Machine-learning estimates (not simulated directly).

MgHgS2P4 (space group P-1) by ML-HSEsol -> electronic permittivity 7.38
TiBe (space group Cmcm), (001) surface by ML-DFT (PBEsol) -> work function 4.11 eV
Zr3TiO8 (space group I-42m), Ti and Zr on each other's sites, charge: 0 by ML-r2SCAN meta-GGA -> energy to exchange two nearby atoms 0.33 eV
Bi2NdO4Cl (space group #58), at 300 kelvin by ML-r2SCAN meta-GGA -> isotopically pure lattice thermal conductivity 4.0 W/(m K)